However they are worded, all statements below give machine-learned estimates of the named method's results, not calculations or measurements. Some random noise has been added.

For the H_O–N_O pair in Cu2O (copper(I) oxide) (Pn-3m), the surrogate HSE06 binding energy Eb (> 0 is attractive) for neutral pair from neutral constituents is 0.21 eV.
Result for a single vanadium interstitial at the interface that Si(100) forms with Mo3Ge (remark: an idealized interface), surrogate r2SCAN level, dopant segregation energy: -2.66 eV.
Result for CuAl2 (relaxed from COD 9012196) on Si(100) with interstitial ruthenium at the interface (remark: an idealized interface), surrogate r2SCAN level, interface segregation energy (lowest-energy interface site minus semiconductor bulk site): about -2.90 eV.
Surrogate r2SCAN segregation energy (energy change on moving the dopant from inside the semiconductor to its most stable interface site) for the ruthenium interstitial at the junction of Lu and Si(110) (remark: an idealized interface): -3.4 eV.
If surrogate r2SCAN is used for an interstitial oxygen atom at the boundary between Si(110) and a film of Nb (bcc) (remark: an idealized interface), the resulting interface segregation energy is -0.2 eV.
Property: dopant segregation energy (positive if the dopant prefers the semiconductor interior to every interface site); system: substitutional magnesium at the interface of Ge(100) with an overlayer of Ti5Ge3 (remark: an idealized interface); surrogate r2SCAN value: about -1.1 eV.
Question: For a Sn–Co defect pair (Sn_Si–Co_i) in zinc-blende Si0.5Ge0.5 (F-43m, chemically ordered alloy), what is the complex binding energy (energy cost of separating the pair) for neutral defects in surrogate HSE06? Answer: 0.4 eV.
Next is Fe in an interstitial position next to Fe in an interstitial position (Fe(i)–Fe(i)) in alpha-quartz SiO2, where surrogate HSE06 puts the E_bind for neutral defects (> 0 is attractive) at about 1.46 eV.
Surrogate HSE06 puts the complex binding energy (neutral pair from neutral constituents, > 0 is attractive) for the carbon–nickel complex (C_i–Ni_i) in wurtzite ZnO (P6_3mc) at 2.7 eV.
Note that the surrogate HSE06 pairing energy for neutral defects (> 0 is attractive) for a close oxygen Frenkel pair ($\mathrm{O_{i}}$–$\mathrm{V_{O}}$) in Si$_2$N$_2$O (Cmc2$_1$) is about 7.8 eV.
